# A fitted model's guesses for real and hypothetical materials

compound & space group & method & predicted bandgap energy [eV] \\
\hline
ordered MgTe$_{0.75}$S$_{0.25}$ & Pmn2$_1$, No. 31 & ML-HSEsol & 3.35 \\
PH$_8$C$_6$N$_5$ & P-1, No. 2 & ML-hybrid DFT (HSE06) & 4.91 \\